amorphous As₅₂Te₃₂Se₁₆ (at.%) by an ML model of a learned potential → density 4.95 g/cm³
Fe₈Zn₁₀Ag₄O₁₃ (#20) by ML-r²SCAN+rVV10 → bulk modulus 137 GPa
CaZnP₂O₇ (#2), (010) surface, from the bulk band edges by ML-DFT (r2SCAN) → ionization potential 7.86 eV
calcium fluoride (111)/copper(111) interface, lattice match 2 by ML-r²SCAN+rVV10 (remark: this method failed a lab check) → work of separation 0.62 J/m²
SbTa₂O₆F (#74), carriers: electrons by ML-HSE06 without spin-orbit coupling, over all directions → mean electron effective mass 0.75 electron masses
ScIr₆B₄ (#191) by ML-r²SCAN, quasi-harmonic to first order → mean linear thermal expansion at 300 K by r2SCAN 6.3 10⁻⁶/K
GeMnO₂ (#122) by ML-r²SCAN+U (remark: without LO-TO splitting) → highest zone-center phonon frequency 623 cm⁻¹
amorphous (BaO)₀.₅₄(WO₃)₀.₂₅(ZrO₂)₀.₂₁ by ML-r²SCAN+rVV10 (remark: a learned potential made the glass) → density 5.64 g/cm³
1L antimonene/rhenium(0001) interface by ML-r²SCAN+rVV10 with HSE06 band edges (remark: this method failed a lab check) → electron barrier 0.76 eV
CsOsTaO6 (Imma) by ML-DFT (r2SCAN) (remark: without LO-TO splitting) → highest zone-center phonon frequency 883 cm⁻¹
aluminum nitride (0001) contacted by Pt₃In by ML-DFT (r2SCAN) → interface energy 1.70 J/m²
CuO2 (Pbcn) by ML-DFT (r2SCAN) → formation energy -0.32 eV per atom
Cr₂WO₅ (#15) by ML-r²SCAN+U → shear modulus 96 GPa
AlPaO₄ (#141), fluorine-on-oxygen substitution (F(O)) by an ML model of the study of a defect (r²SCAN, against HSE06's band edges) (remark: further charges may be stable) → defect's formation energy in mid-gap, under the growth that favours it -1.07 eV
amorphous Fe96Al4 oxide by ML-DFT (r2SCAN) (remark: a learned potential made the glass) → static dielectric constant 15.1
amorphous SiO2/HfO2 with an oxide layer of 75% Al and 25% B by ML-DFT (r2SCAN) (remark: a learned potential made the glass; this method failed a lab check; the HfO2 is largely crystalline) → threshold shift 0.136 V
BaLiTl3Au2O6 (C2) by ML-DFT (r2SCAN) → formation energy -1.16 eV per atom
Pnnm FeSe2(010) on Pnma SrY2O4(001) by ML-r²SCAN+rVV10 with HSE06 band edges → valence offset (film less substrate) 2.11 eV
Be4TiN4 (P2/c), (010) surface, from the bulk band edges by ML-hybrid DFT (HSE06) → ionization potential 5.56 eV
Hf₂GaC (#5), (Ga_Hf + Hf_Ga) defect complex, charge: 0 by ML-DFT (r2SCAN) → energy to exchange two nearby atoms 4.64 eV
Ti₄FIn₄ (#87), (110) surface by ML-DFT (r2SCAN) → surface energy 0.91 J/m²
amorphous (In₂O₃)₀.₃₄₈(ZnO)₀.₃₁₁(Ga₂O₃)₀.₁₃₃(WO₃)₀.₂₀₇ by ML-r²SCAN+rVV10 (remark: a learned potential made the glass) → Young's modulus 94 GPa
Lu₅Au₂Te₂ (#64) by ML-r²SCAN+rVV10 → shear modulus 28.5 GPa
Re₃Cr on top of a-ZrO₂ by ML-DFT (r2SCAN) (remark: a learned potential made the glass) → unrelaxed work of separation 3.03 J/m²
bilayer TlBi2 by ML-r²SCAN+rVV10 (remark: this method failed a lab check) → work of separation 0.419 J/m²
Sc₃Zr₂PbB₈Bi (#156) by ML-DFT (r2SCAN) → bulk modulus 130 GPa
SrBO₂(OH) (#14) by ML-r²SCAN, quasi-harmonic to first order → mean linear thermal expansion at 300 K by r2SCAN 11.2 10⁻⁶/K
amorphous Si93Al7 oxynitride with 22% N by ML-r²SCAN with HSE06's shift (remark: a learned potential made the glass; this method failed a lab check) → estimated Tauc gap 5.84 eV
BiGeTe₃ (#162) by ML-r²SCAN+rVV10 → hole mass 0.40 m_e
Ga₂AsP(001) contacted by CaGe by ML-DFT (r2SCAN) → interface energy -0.22 J/m²
interface of BaHf₀.₂₅Ti₀.₇₅O₃ with Ba₀.₅Pb₀.₅HfO₃ on a (001) SrSnO₃ substrate by an ML model of a dielectric-dependent hybrid + spin-orbit coupling (remark: this method failed a lab check) → hole barrier from the first layer into the second -0.48 eV
1L WSSe (S side down)/hafnium(0001) interface by ML-r²SCAN+rVV10 → unrelaxed work of separation 2.71 J/m²